ML-RPBE predicts that the (100) surface of Ti8CrSb2 [Immm] has a RPBE Ead(HCOO) of -3.4 eV.
ML-r2SCAN with HSE06 band edges gives Zr2Pd on a GaAs(001) substrate (remark: this method failed a lab check) an n-type barrier height of 0.5 eV.
ML-r2SCAN with HSE06 band edges predicts that CoZn13 on a GaN(000-1) substrate (remark: this method failed a lab check) has an n-type barrier height of 1.6 eV.
ML-r2SCAN+rVV10 with HSE06 band edges predicts that a Mg(10-10) [P63/mmc]/ZnO2H2(101) [P212121] stack (remark: this method failed a lab check) has an n-type barrier height of 0.4 eV.
ML-DFT (r2SCAN) gives the (110) face of Sc3ZnC4 [Pnnm] a r2SCAN-calculated adsorption energy E_ads for H2O of -1.2 eV.
ML-r2SCAN on a learned potential's paths predicts that Co_i migration in Y2Co3NiP4 [P-4m2] (path: the easiest) has a migration energy of 0.9 eV.
ML-r2SCAN+rVV10 predicts that Si2AgS4 in bilayer form (remark: this method failed a lab check) has an interlayer separation energy of 0.25 J/m².
ML-r2SCAN+rVV10 with HSE06 band edges predicts that a film of InNbO4(010) [P2/c] on MgNb2O6(010) [Pbcn] has a valence band offset (InNbO4 relative to MgNb2O6) of 0.2 eV.
ML-DFT (r2SCAN) predicts that CoAs on an AlN(000-1) substrate has an interfacial energy of 2.1 J/m².
ML-r2SCAN+rVV10 gives melt-quenched amorphous Hf0.6Nb0.28Al0.12O2.08 (remark: a learned potential made the glass) a density of 7.4 g cm⁻³.
ML-r2SCAN+rVV10 gives amorphous Sn12Se82S6 (remark: a learned potential made the glass) an E_form of 0.0 eV atom⁻¹.
ML-r2SCAN+U gives Mg14CoCrO16 [Pmmm] a predicted bandgap of 0.6 eV.
ML-HSE06+D3 predicts that ordered Mg0.75Zn0.25Te [P-43m] has a predicted bandgap of 2.8 eV.
ML-r2SCAN+rVV10 with HSE06 band edges predicts that Pnma CaTiO3(100) on Pm-3m KMnF3(110) has a valence band offset (CaTiO3 relative to KMnF3) of -0.6 eV.
ML-r2SCAN+rVV10 gives the (100) face of C18H24CdN10O6 [P-1] an ionization potential (IP) of 5.9 eV.
ML-r2SCAN+rVV10 with HSE06 band edges gives the TaSe2/BiOCl monolayer contact (remark: this method failed a lab check) an n-type barrier height of 0.9 eV.